* Ra2ZnTeO6 (space group C222, no. 21), carbon at the tellurium position (CTe): ML-r2SCAN with HSE06 band edges (remark: further charges may be stable) E(-/0) - E_VBM 1.57 eV
* Ca3Al2Si3O12 (space group Ia-3d), Li on Ca's site: ML-DD-RSH-CAM (remark: further charges may be stable) E(-/0) - E_VBM 2.52 eV
* germanium nitride (space group P63/m, no. 176), aluminum at the germanium position (AlGe): ML-DD-RSH-CAM (remark: further charges may be stable) E(-/0) - E_VBM 1.28 eV
* Ag2Mg3F8 (silver magnesium fluoride) (space group C2/m, no. 12), antisite silver on the magnesium sublattice (AgMg): ML-r2SCAN with HSE06 band edges (remark: further charges may be stable) E(-/0) - E_VBM 2.34 eV
* zinc metasilicate (space group R-3, no. 148), antisite zinc on the silicon sublattice (ZnSi): ML-DFT-HSE06 (remark: further charges may be stable) E(-/0) - E_VBM 1.04 eV
* Ba3Ge2Sn4 (space group Pnma), Dy atom occupying a Sn lattice site: ML-DFT-HSE06 (remark: further charges may be stable; 4f levels left out) E(-/0) - E_VBM 0.46 eV
* Y3CuGeSe7 (space group P63, no. 173), magnesium at the yttrium position (MgY): ML-r2SCAN with HSE06 band edges (remark: further charges may be stable) E(-/0) - E_VBM 0.39 eV
* CuMgVO4 (copper magnesium vanadium oxide) (space group Cmcm, no. 63), vacant copper site (Va_Cu): ML-r2SCAN with HSE06 band edges (remark: further charges may be stable) E(-/0) - E_VBM 0.58 eV
* Ga2Si2O7 (space group P21/c, no. 14), vanadium at the gallium position: ML-DFT-HSE06 (remark: further charges may be stable) E(-/0) - E_VBM 5.11 eV
* BaMo4O8(PO4)2 (space group I-42m, no. 121), chlorine at the oxygen position (ClO): ML-DFT-HSE06 (remark: further charges may be stable) E(-/0) - E_VBM 2.22 eV
* germania (space group P3121, no. 152), fluorine at the oxygen position (FO): ML-PBE0 (remark: further charges may be stable) E(-/0) - E_VBM 4.87 eV
* magnesium cyanamide (space group R-3m, no. 166), lithium at the magnesium position (LiMg): ML-r2SCAN with HSE06 band edges (remark: further charges may be stable) E(-/0) - E_VBM 0.82 eV
* Y3ScO6 (yttrium scandium oxide) (space group R-3, no. 148), nitrogen at the oxygen position (NO): ML-DFT-HSE06 (remark: further charges may be stable) E(-/0) - E_VBM 2.39 eV
* silicon diarsenide (space group Pbam, no. 55), vacant silicon site (VSi): ML-r2SCAN+rVV10 with HSE06 band edges (remark: further charges may be stable) E(-/0) - E_VBM 0.66 eV
* La2ZnO4 (lanthanum zinc oxide) (space group Pnma, no. 62), yttrium at the lanthanum position (YLa): ML-DD-RSH-CAM (remark: further charges may be stable) E(-/0) - E_VBM 5.80 eV
* AgSeO3 (space group P21/m), Se vacancy: ML-DFT-HSE06 (remark: further charges may be stable) E(-/0) - E_VBM 1.19 eV